ML-r²SCAN gives Pd12Au3In [P4/mmm, No. 123] an intraband plasma frequency of 4.93 eV. ML-r2SCAN on a learned potential's paths predicts that Se vacancy (Va_Se) diffusion in PtTa8Se8 [Pnma, No. 62] (path: the easiest) has a diffusion energy barrier of 2.07 eV. ML-r2SCAN+rVV10 with HSE06 band edges gives the cubic HfO2(110)/rhombohedral ZnSnF6(01-12) interface a hole barrier from HfO2 into ZnSnF6 of 4.55 eV. an ML model of a dielectric-dependent hybrid+SOC predicts that KNbO3/LaAl0.5Sc0.5O3 on LaScO3(001) (remark: this method failed a lab check) has a hole barrier from KNbO3 into LaAl0.5Sc0.5O3 of 0.28 eV.